Machine-learning estimates, not calculations

formula	method	remark	work of separation W_sep [J m-2]
HgF2 (111) (Fm-3m) on Mg3Sb2 (10-11) (P-3m1)	ML-estimated r2SCAN+rVV10	-	2.3
LuIr2 (111) (Fd-3m) on Co2MnAl (111) (Fm-3m)	ML-estimated r2SCAN+rVV10	-	4.8
Pbcn V2C(110) on Fm-3m NaH(100)	ML-estimated r2SCAN+rVV10	this method failed a lab check: work of separation	1.1
Fm-3m HfC(100) on I4/m Ti5Se4(110)	ML-estimated r2SCAN+rVV10	-	1.6
CdSnAs2 (101) (I-42d) on SnS (100) (Pnma)	ML-estimated r2SCAN+rVV10	-	0.3
Fm-3m Fe3Si(100) on I4/mmm Sr2ZnN2(001)	ML-estimated r2SCAN+rVV10	this method failed a lab check: work of separation	2.2
RuSi (110) (caesium chloride type)–Cd (0001) interface	ML-estimated r2SCAN+rVV10	this method has passed no lab check, and failed one on pairs that react	1.6
PdGa (111) (P213) on Fe (110) (Im-3m)	ML-estimated r2SCAN+rVV10	-	3.3
TiB2 (10-11) (P6/mmm) on GeO2 (110) (P42/mnm)	ML-estimated r2SCAN+rVV10	this method failed a lab check: work of separation	1.7
TiSi2 (111) (C49 structure)–Zn (0001) interface	ML-estimated r2SCAN+rVV10	this method has passed no lab check, and failed one on pairs that react	1.5
Al2O3 (11−20) (corundum structure)–Y (0001) interface	ML-estimated r2SCAN+rVV10	this method failed a lab check: a work of adhesion's change between two substrates	2.2
Al2O3 (0001) (corundum structure)–RuAl (110) interface	ML-estimated r2SCAN+rVV10	this method failed a lab check: a work of adhesion's change between two substrates	1.4